ML estimates for real and hypothetical materials (not simulated directly):

Calculations on a $\mathrm{Ge_{Sb}}$ center in CdSnSbP in Cc, #9 with ML-r2SCAN+rVV10 with HSE06 band edges (remark: further charges may be stable) yield an ε(0/-1) − E$_{v}$ of 0.02 eV.
Calculations on a $\mathrm{N_{O}}$ center in Ag$_{2}$Zr(SeO$_{3}$)$_{2}$F$_{2}$ in Cmce, #64 with ML-r2SCAN with HSE06 band edges (remark: further charges may be stable) yield an ε(0/-1) − E$_{v}$ of 1.30 eV.